Estimated by a model fitted to DFT

1. Pm-3m PrB6(111) on P63/mmc Ti3AlC2(0001): estimated r2SCAN+rVV10 work of separation 3.7 J/m2
2. Pm-3m FeNi3(110) on Pnma Sr3SiO(010): estimated r2SCAN+rVV10 (remark: this method failed a lab check: work of separation) work of separation 1.56 J/m2
3. Nb₃B₄ (001)/FeF₂ (001) interface: estimated r2SCAN+rVV10 (remark: this method failed a lab check: work of separation) work of separation 2.48 J/m2
4. Cs₂TeCl₆ (100)/BaSnF₆ (101̄0) interface: estimated r2SCAN+rVV10 work of separation 0.34 J/m2
5. I4/mcm CuAl2(110) on Pmmn Cu3Sn(100): estimated r2SCAN+rVV10 work of separation 2.29 J/m2
6. HoRh (110)/SrPd₂ (111) interface: estimated r2SCAN+rVV10 work of separation 2.14 J/m2
7. Sr₂Nb₅O₉ (001)/InSe (0001) [P6̄m2] interface: estimated r2SCAN+rVV10 (remark: this method failed a lab check: work of separation) work of separation 0.86 J/m2
8. ZrMo₂ (100)/K₂Se₃ (010) interface: estimated r2SCAN+rVV10 (remark: this method failed a lab check: work of separation) work of separation 3.21 J/m2
9. Er (101̄1)/cubic ZrO₂ (111) interface: estimated r2SCAN+rVV10 (remark: this method failed a lab check: work of separation) work of separation 2.23 J/m2
10. SmRh (111)/Al (111) interface: estimated r2SCAN+rVV10 work of separation 3.45 J/m2
11. Ba₂Nb₅O₉ (001)/CdO (100) interface: estimated r2SCAN+rVV10 (remark: this method failed a lab check: work of separation) work of separation 1.39 J/m2
12. Cr (100)/ZnTe (110) interface: estimated r2SCAN+rVV10 (remark: this method failed a lab check: work of separation) work of separation 1.31 J/m2
13. MgF₂ (110)/hexagonal Si₃N₄ (112̄0) interface: estimated r2SCAN+rVV10 work of separation 1.64 J/m2
14. TiSi₂ (010) [Cmcm]/MgGeN₂ (010) interface: estimated r2SCAN+rVV10 (remark: this method failed a lab check: work of separation) work of separation 2.11 J/m2
15. SmRh (110)/CdCN₂ (112̄0) interface: estimated r2SCAN+rVV10 (remark: this method failed a lab check: work of separation) work of separation 1.84 J/m2
16. YIr₂ (100)/Pd₂Si (101̄0) interface: estimated r2SCAN+rVV10 work of separation 3.47 J/m2